Values estimated by a neural network for real and hypothetical materials (not simulated directly)

[ML-r²SCAN+rVV10] NaLiSr2Br6 [R3, rhombohedral]: distance to the next valence band = 0.00 eV
[ML-r²SCAN+rVV10] C15H13FCl2N2O3 [P-1, triclinic]: distance to the next valence band = 0.04 eV
[ML-r²SCAN+rVV10] Rb6Zr3In4Hg2Te17 [R32, rhombohedral]: distance to the next valence band = 0.01 eV
[ML-r2SCAN meta-GGA] RaWO4 [Cmcm, orthorhombic]: distance to the next valence band = 0.01 eV
[ML-r²SCAN+rVV10] Sc4Te3S4 [C2/m, monoclinic]: distance to the next valence band = 0.19 eV
[ML-r²SCAN+rVV10] Si14H15BrClN3O3 [P-1, triclinic]: distance to the next valence band = 0.05 eV
[ML-r2SCAN meta-GGA] ScTiSbO6 [P-31c, trigonal]: distance to the next valence band = 0.00 eV
[ML-r²SCAN+rVV10] Rb3LaBi2S6 [C2/m]: distance to the next valence band = 0.17 eV
[ML-r²SCAN+rVV10] YSc3Se6 [P21/m, monoclinic]: distance to the next valence band = 0.37 eV
[ML-r2SCAN meta-GGA] Ag2MoO4 [Fddd]: distance to the next valence band = 0.03 eV
[ML-r2SCAN meta-GGA] Ag3SeF7 [Cmc21, orthorhombic]: distance to the next valence band = 0.01 eV
[ML-r2SCAN meta-GGA] K2Hg2GeS4 [P2/c, monoclinic]: distance to the next valence band = 0.03 eV